KPb2MgZnV3O12 (space group I41/a)
functional: ML-r2SCAN+U
valence-band hole effective mass: 4 m0